Output of a DFT surrogate for materials that may not exist (not calculations)

InAlP₂(001) covered by Hf₅Sn₃ by ML-r²SCAN with HSE06 band edges (remark: this method failed a lab check) -> Schottky barrier to the conduction band 1.05 eV
CdZnTe₂(110) covered by TiNi₂Ga by ML-r²SCAN with HSE06 band edges (remark: this method failed a lab check) -> Schottky barrier to the conduction band 0.39 eV
β-Ga₂O₃(100) covered by RhPb₂ by ML-r²SCAN with HSE06 band edges (remark: this method failed a lab check) -> Schottky barrier to the conduction band 0.37 eV
Si(111) covered by VCoSi, with Bi segregation by ML-r²SCAN with HSE06 band edges (remark: this method failed a lab check) -> Schottky barrier to the conduction band 0.40 eV
Ti3Ga on Si(111) by ML-r²SCAN with HSE06 band edges (remark: this method failed a lab check) -> Schottky barrier to the conduction band 0.30 eV
Ge(111) covered by MoNi₄ by ML-r²SCAN with HSE06 band edges (remark: this method failed a lab check) -> Schottky barrier to the conduction band 0.62 eV
diamond(110) covered by LaOs₂ by ML-r²SCAN with HSE06 band edges (remark: this method failed a lab check) -> Schottky barrier to the conduction band 4.08 eV
Si(001) covered by TaRh₃, with H segregation by ML-r²SCAN with HSE06 band edges (remark: this method failed a lab check) -> Schottky barrier to the conduction band 0.61 eV
AlN(0001̄) covered by RhTe by ML-r²SCAN with HSE06 band edges (remark: this method failed a lab check) -> Schottky barrier to the conduction band 3.54 eV
RhO2 on AlGaN2(000-1) by ML-r²SCAN with HSE06 band edges (remark: this method failed a lab check) -> Schottky barrier to the conduction band 3.28 eV
Y2In on Si(001) by ML-r²SCAN with HSE06 band edges (remark: this method failed a lab check) -> Schottky barrier to the conduction band 0.10 eV
NiSi on Ge(111) by ML-r²SCAN with HSE06 band edges (remark: this method failed a lab check) -> Schottky barrier to the conduction band 0.62 eV
HfZn2 on GaAs(110) by ML-r²SCAN with HSE06 band edges (remark: this method failed a lab check) -> Schottky barrier to the conduction band 0.47 eV
InAlP₂(110) covered by Mo₃Si by ML-r²SCAN with HSE06 band edges (remark: this method failed a lab check) -> Schottky barrier to the conduction band 0.96 eV
ZnO(0001̄) covered by PtBi₂ by ML-r²SCAN with HSE06 band edges (remark: this method failed a lab check) -> Schottky barrier to the conduction band 0.78 eV
TiAl2 on N-terminated diamond(001) by ML-r²SCAN with HSE06 band edges (remark: this method failed a lab check) -> Schottky barrier to the conduction band 3.30 eV
GaSb(001) covered by CaBi₂ by ML-r²SCAN with HSE06 band edges (remark: this method failed a lab check) -> Schottky barrier to the conduction band 0.17 eV
Ge(110) covered by MoNi₃ by ML-r²SCAN with HSE06 band edges (remark: this method failed a lab check) -> Schottky barrier to the conduction band 0.54 eV
Pt3Sn on InP(001) by ML-r²SCAN with HSE06 band edges (remark: this method failed a lab check) -> Schottky barrier to the conduction band 0.41 eV
CaSi on O-terminated diamond(110) by ML-r²SCAN with HSE06 band edges (remark: this method failed a lab check) -> Schottky barrier to the conduction band 2.20 eV
RhSn2 on GaAs(110) by ML-r²SCAN with HSE06 band edges (remark: this method failed a lab check) -> Schottky barrier to the conduction band 0.73 eV
LaGe on InP(001) by ML-r²SCAN with HSE06 band edges (remark: this method failed a lab check) -> Schottky barrier to the conduction band 0.04 eV
AlN(101̄0) covered by BaGe by ML-r²SCAN with HSE06 band edges (remark: this method failed a lab check) -> Schottky barrier to the conduction band 2.34 eV
GaN(101̄0) covered by LaRh₂ by ML-r²SCAN with HSE06 band edges (remark: this method failed a lab check) -> Schottky barrier to the conduction band 1.43 eV
InP(001) covered by NbC by ML-r²SCAN with HSE06 band edges (remark: this method failed a lab check) -> Schottky barrier to the conduction band 0.20 eV
GaAs(110) covered by LaPt₂ by ML-r²SCAN with HSE06 band edges (remark: this method failed a lab check) -> Schottky barrier to the conduction band 0.62 eV
GaN(101̄0) covered by VCoSi by ML-r²SCAN with HSE06 band edges (remark: this method failed a lab check) -> Schottky barrier to the conduction band 0.82 eV
CdTe(001) covered by CoSn₂ by ML-r²SCAN with HSE06 band edges (remark: this method failed a lab check) -> Schottky barrier to the conduction band 0.39 eV
CdS(0001) covered by CaGe₂ by ML-r²SCAN with HSE06 band edges (remark: this method failed a lab check) -> Schottky barrier to the conduction band -0.35 eV
ZrIr3 on GaN(10-10) by ML-r²SCAN with HSE06 band edges (remark: this method failed a lab check) -> Schottky barrier to the conduction band 1.20 eV
diamond(001) covered by Co₂Si by ML-r²SCAN with HSE06 band edges (remark: this method failed a lab check) -> Schottky barrier to the conduction band 4.42 eV
3C-SiC(110) covered by IrO₂ by ML-r²SCAN with HSE06 band edges (remark: this method failed a lab check) -> Schottky barrier to the conduction band 1.07 eV